ML-r2SCAN+rVV10 predicts that 1L MoSSe (S side down) contacted by VSe2 has a unrelaxed work of separation of 0.31 J/m².
ML-r2SCAN with HSE06 band edges gives a N-on-S substitution (N_S) in ordered ZnSe0.5S0.5 in R3m (remark: further charges may be stable) a transition level above valence band (0/-1) of 0.10 eV.
ML-r²SCAN gives ZnFe15Tc3Rh in R-3m a shear modulus of 80 GPa.
ML-r²SCAN gives a-Ca19Y62Zr19 (remark: a learned potential made the glass; the modulus is about 15% above a fully relaxed glass's) a Young's modulus of 33.2 GPa.
ML-r²SCAN gives a La3Au gate on a-SiO2 (remark: a learned potential made the glass; this method failed a lab check) an effective work function of 3.14 eV.
ML-r2SCAN with HSE06's shift predicts that amorphous Si36Hf33Al31 oxide (remark: a learned potential made the glass; this method failed a lab check) has an estimated Tauc gap of 6.03 eV.
ML-r²SCAN predicts that PdTi39N40 in Cm has a bulk modulus of 282 GPa.
ML-r2SCAN+rVV10 predicts that the (100) face of SbBr3NF3 in Ama2 has a surface energy of 0.13 J/m2.
ML-r²SCAN gives La2PdN in Cmcm a plasma frequency of 3.54 eV.
ML-GGA-PBEsol gives the (001) face of silicon monoxide (SiO) in C2/m a surface energy of 0.37 J/m2.
ML-r2SCAN+rVV10 gives 1L MoSSe (S side down) contacted by CoSi2(110) a unrelaxed work of separation of 0.80 J/m².
ML-r²SCAN predicts that the (100) face of cerium(III) oxide (Ce2O3) in Pnma has an ionization energy of 2.61 eV.
ML-r2SCAN+D3 predicts that melt-quenched amorphous Sb25Se10Te65 (remark: a learned potential made the glass) has an estimated gap without tail states of 0.89 eV.
ML-r2SCAN+rVV10 predicts that amorphous Zr58Si42 oxynitride with 46% N (remark: a learned potential made the glass) has a formation energy of -2.42 eV/atom.
ML-r²SCAN predicts that melt-quenched amorphous Y0.37La0.35Si0.28O1.64 (remark: a learned potential made the glass) has a formation energy of -3.47 eV/atom.
ML-r2SCAN+D3 gives melt-quenched amorphous As20Se65Si15 (remark: a learned potential made the glass) a formation energy of -0.19 eV/atom.
ML-r2SCAN+rVV10 with HSE06 band edges gives 6H SiC(0001)B with a hexagonal NbN(10-10) overlayer (remark: this method failed a lab check) an electron barrier of 1.39 eV.
ML-HSE gives melt-quenched amorphous Se55Si14Te31 (remark: a learned potential made the glass) an estimated gap without tail states of 1.87 eV.
ML-r²SCAN predicts that the (211) face of beryllium silicate (Be2SiO4) in Fd-3m has a surface energy of 1.61 J/m2.
ML-HSE gives C10H8CaN2O4S in P-421m an estimated band gap of 4.06 eV.
ML-DD-RSH-CAM gives a Te vacancy (V_Te) in NaThTe4PbAu in P-1 (remark: further charges may be stable) a transition level above valence band (+1/0) of 0.69 eV.
ML-HSE gives the (2-1-13) face of TiP2Se6 in R3 (from the bulk band edges) an ionization energy of 6.30 eV.
ML-HSE gives an Al-on-As substitution (Al_As) in Be2Sn2As3P in C2 (remark: further charges may be stable) a transition level above valence band (0/-1) of 0.59 eV.
ML-r²SCAN gives FeCo2B in Cmcm a plasma frequency of 4.30 eV.